Estimated by a model fitted to DFT

Calculations on an oxygen interstitial complexed with a phosphorus-on-nitrogen substitution in hexagonal GaN with estimated HSE (remark: shallow levels aren't counted) yield a (2+/0) thermodynamic transition level above the valence band edge of 0.98 eV.